{"compound": "orthorhombic Sm2NdH6O6F3", "space_group": "Pnn2", "method": "ML-r2SCAN", "effective mass of a hole (m*h) [m_0]": 5}
{"compound": "Ca3Al2O6", "space_group": "P21", "method": "ML-r2SCAN", "effective mass of a hole (m*h) [m_0]": 7}
{"compound": "triclinic C12H16GaNO5W", "space_group": "P-1", "method": "ML-r2SCAN+rVV10", "effective mass of a hole (m*h) [m_0]": 15}
{"compound": "monoclinic NiInCrAc2O7", "space_group": "C2/m", "method": "ML-r2SCAN+U", "effective mass of a hole (m*h) [m_0]": 2.1}
{"compound": "monoclinic PaBe2Li3Se6", "space_group": "C2/m", "method": "ML-r2SCAN", "effective mass of a hole (m*h) [m_0]": 1.0}
{"compound": "triclinic Fe2Ga3Al4Sc3O18", "space_group": "P-1", "method": "ML-r2SCAN", "effective mass of a hole (m*h) [m_0]": 9}
{"compound": "orthorhombic EuK2Br4", "space_group": "Pbam", "method": "ML-r2SCAN+rVV10", "effective mass of a hole (m*h) [m_0]": 39}
{"compound": "cubic Cr3Ge4PbF15", "space_group": "Pm-3m", "method": "ML-r2SCAN+U", "effective mass of a hole (m*h) [m_0]": 12}